# Estimates from a network trained on simulations for possibly hypothetical materials

We ran ML-DFT-r2SCAN on Bi₂Si₃O₉ in P6₃/m and found that its static k value is 9.6.
We ran ML-DFT-HSE06 on La2MgZnB10O20 in P-31m and found that its static k value is 9.7.
When RbMg4Bi3 in P4/mmm is calculated with ML-DFT-r2SCAN, the static k value is 16.9.
We ran ML-DFT-r2SCAN on SnSiO₃ in P2/c and found that its static k value is 13.8.
We ran ML-r2SCAN+U and HSE06 on Sc₂CoTiO₆ in P2₁/c and found that its static k value is 30.5.
When Na₃Ga₂(PO₄)₃ in Ia-3d is calculated with ML-DFT-r2SCAN, the static k value is 8.0.
When Li(AsO₄)Cl in C2/c is calculated with ML-r2SCAN+U and HSE06, the static k value is 7.5.
When NaInO₂ (sodium indate) in Cmcm is calculated with ML-DFT-r2SCAN, the static k value is 10.8.